Estimates from a network trained on simulations (not first-principles results):

With ML-r²SCAN, we obtain for Zr6FeSn2 (Cmc21) a ħω_p of 2.25 eV.
Calculations on P63mc ZnO(11-20) on P4/nmm NaMgAs(001), fit 2 with ML-r2SCAN+rVV10 with HSE06 band edges yield a VBM of the film relative to the substrate of -1.80 eV.